Rough figures, taken from calculations and perturbed at random

| Compound | Symmetry | System | Theory | Remark | Complex binding energy (Sn_Si (q = 0) + Fᵢ (q = +1) ⇌ (Sn_Si-Fᵢ) (q = +1), isolated defects minus complex) [eV] |
|---|---|---|---|---|---|
| alpha-quartz SiO2 | P3221 | Sn on Si's site next to interstitial F | approximate HSE06 | Sn_Si–F_i(+1) can rearrange into a lower defect; Sn_Si–F_i can rearrange into a lower defect; the host may rearrange around Sn_Si–F_i(+1); F_i(+1) can rearrange into a lower defect; F_i can rearrange into a lower defect | 0 |